Provenance: each value below was estimated by a machine-learned model emulating the named method, and none was calculated or measured. Some random noise has been added.

The ML-predicted r2SCAN number for the interface segregation energy of N at an interstitial site at the junction of Nb5Si3 and Ge(001) (remark: an idealized interface) is -1.5 eV.
For a system consisting of one Ta atom in an interstitial position as a nearest neighbour of a single Ge atom replacing Zn in zinc-blende ZnS, the ML-predicted HSE06 pair dissociation energy (energy needed to split the neutral pair into isolated neutral defects) is 2.4 eV.
The defect binding energy (pair and separate parts all uncharged, positive means bound) that ML-predicted HSE06 assigns to Y2O3 (Ia-3) with S at a site normally held by O sitting right next to Mo on the Y sublattice is 1.1 eV.
Q: What is the ML-predicted r2SCAN interface segregation energy for a substitutional N atom at the boundary between Ge(001) and a film of amorphous TiZrO4 (remark: an idealized interface; a learned potential made the glass)? A: -0.4 eV.
Evaluating the interfacial work of separation (both surfaces relaxed, impurity retained by the one that binds it more strongly) for Ta-ended Ta2AlC(0001) (211 MAX structure) coated with Ag(001), with 13.3 atoms of H per square nanometre at the boundary (remark: this method has passed no lab check, and failed one on pairs that react) with ML-predicted r2SCAN+rVV10 gives 1.68 J/m².
In the case of a complex of a single P atom replacing N and substitutional Te on the N site at nearest-neighbour separation in wurtzite GaN, the pair binding energy (neutral charge states, negative if unbound) from ML-predicted HSE06 is 0.8 eV.
Q: What is the ML-predicted HSE06 pair binding strength (energy by which the neutral pair lies below its separate neutral constituents) for a single Na atom replacing Ge directly beside Y occupying one Ge site in Ge (Fd-3m)? A: 3.1 eV.
ML-predicted HSE06 defect-defect binding energy for the nearest-neighbour configuration of the Cr adatom and one Sc atom in place of a host Mo atom in monolayer MoS2 (remark: all defects neutral): about 2.20 eV.
The predicted pair binding energy (neutral charge states, negative if unbound) for the Be vacancy adjacent to Hf at a site normally held by Be in BeO (P63mc), using ML-predicted HSE06, is about 7.73 eV.
What does ML-predicted r2SCAN give for the energy of segregation (dopant at the optimal interface site minus dopant in the semiconductor) of the WSi2/Ge(001) heterointerface hosting interstitial Ru (remark: an idealized interface)? -2.5 eV.
When Sn occupying one Si site as a nearest neighbour of interstitial Ru in SiGe (F-43m) is treated with ML-predicted HSE06, the neutral complex binding energy is 0.05 eV.
We report the ML-predicted r2SCAN+rVV10 relaxed work of adhesion for Cu(001) on TaN(001) (rock salt structure) with O at 4.2 atoms per nm² trapped beneath the film (remark: this method has passed no lab check, and failed one on pairs that react) as about 1.5 J/m2.
The ML-predicted HSE06 data give the pair stabilization energy (energy saved by combining two neutral defects into a neutral complex) for the 1NN complex of a single Fe atom replacing Ti with a vacancy on the O sublattice in anatase TiO2 as 3.1 eV.
We consider the first-neighbour pair formed by the V_O defect and the F_i defect in ZrSiO4 (I41/amd) (remark: all defects neutral), for which the ML-predicted HSE06 binding energy is 8.7 eV.
Turning to a pair of adjacent defects in Si (Fd-3m) comprising Sb substituting for Si and substitutional Ru (remark: all defects neutral), the ML-predicted HSE06 binding energy amounts to about 1.1 eV.
The ML-predicted HSE06 prediction for the defect binding energy (pair and separate parts all uncharged, positive means bound) of an interstitial Ag atom with a single Li interstitial as its nearest neighbour in wurtzite ZnO is about 1.4 eV.
The binding energy of the added interstitial for one Zr atom in an interstitial position attached to the vacancy-centred Bi3V cluster in Si (remark: all defects neutral), according to ML-predicted HSE06, is 1.5 eV.
In this work, the pair binding energy for the F_Si substitutional defect paired with a single Zr interstitial at nearest-neighbour distance in Si (Fd-3m) (remark: all defects neutral) at the ML-predicted HSE06 level is 2.8 eV.
